Estimated by a model fitted to DFT

ML-estimated HSE06 predicts that Ge on Si's site next to Lu on Si's site in silicon (remark: shallow levels aren't counted) has a 0/-1 level, VBM-referenced of 0.56 eV.
ML-HSE06 predicts that the first-neighbour pair formed by a single Te atom replacing O and one P atom in place of a host O atom in hafnon, HfSiO4 (remark: shallow levels aren't counted) has a transition level above valence band (+7/+5) of 0.55 eV.
estimated HSE06 predicts that the Be_C substitutional defect and an extra Fe atom between lattice sites side by side in cubic diamond (C) (remark: shallow levels aren't counted) has a thermodynamic charge transition level (+2/+1) from the valence band of 0.26 eV.
estimated HSE06 predicts that hafnium substituting for silicon next to a P_N substitution in β-Si3N4 (remark: shallow levels aren't counted) has a +2/+1 level relative to the VBM of 1.05 eV.
ML-HSE06 gives a complex of zirconium at a magnesium site and a lithium interstitial in rock-salt MgO (remark: shallow levels aren't counted) a +3/+2 level relative to the VBM of 4.25 eV.
estimated HSE06 gives C on Al's site next to Si on Al's site in w-AlN (remark: shallow levels aren't counted) a -2/-4 level, VBM-referenced of 5.37 eV.
ML-HSE06 gives Li at a site normally held by Hf adjacent to As on the Hf sublattice in baddeleyite-type HfO2 (remark: shallow levels aren't counted) a thermodynamic -2/-4 level above the valence band of 3.92 eV.
estimated HSE06 gives the nearest-neighbour configuration of one K atom in place of a host Al atom and Ca at a site normally held by La in rhombohedral LaAlO3 (space group R-3c) (remark: shallow levels aren't counted) a ε(-1/-2) − E_V of 1.71 eV.
ML-HSE06 predicts that substitutional lithium on the silicon sublattice next to interstitial chromium in α-quartz SiO2 (space group P3221) (remark: shallow levels aren't counted) has a ε(+1/0) referenced to the valence band edge of 2.87 eV.
ML-predicted HSE06 gives the P-on-N substitution directly beside Ni at an interstitial site in Si2N2O (space group Cmc21) (remark: shallow levels aren't counted) a ε(0/-1) above the valence band maximum of 5.83 eV.
ML-HSE06 gives one F atom in an interstitial position adjacent to the V_As defect in zinc-blende GaAs (remark: shallow levels aren't counted) a 0/-2 charge-state transition energy above the VBM of 1.17 eV.
ML-HSE06 predicts that N substituting for O next to Zn on the Zr site in monoclinic ZrO2 (remark: shallow levels aren't counted) has a +6/+5 thermodynamic level (from VBM) of 0.1 eV.
surrogate HSE06 gives the 1NN complex of the F interstitial with Al on the Mo sublattice in 2H-MoS2 (space group P63/mmc) (remark: shallow levels aren't counted) a thermodynamic -2/-3 level above the valence band of 1.07 eV.
ML-estimated HSE06 gives scandium substituting for hafnium next to tellurium at an oxygen site in HfZrO4 (space group Pc) (an ordered alloy) (remark: shallow levels aren't counted) a (+3/+1) level measured from the valence band maximum of 1.58 eV.
ML-estimated HSE06 predicts that a nearest-neighbor pair of Se at an O site and substitutional As on the O sublattice in bixbyite Y2O3 (remark: shallow levels aren't counted) has a location of ε(0/-1) above the valence band edge of 3.04 eV.
ML-predicted HSE06 gives Ag on Zn's site next to C on O's site in wurtzite ZnO (space group P63mc) (remark: shallow levels aren't counted) a transition level above valence band (+5/+3) of 0.19 eV.